Output of a DFT surrogate for possibly hypothetical materials:

AlSnSe3 in P21/m | ML-r2SCAN+rVV10 | interband ε2 (1.5 eV): 2.49
Fe8V4GeN2 in Cm | ML-DFT-r2SCAN | interband ε2 (1.5 eV): 31.7
Cu4Au3Al4 in I4/mmm | ML-DFT-r2SCAN | interband ε2 (1.5 eV): 23.3
Ni4Zn3Al intermetallic in Im-3m | ML-DFT-r2SCAN | interband ε2 (1.5 eV): 16.6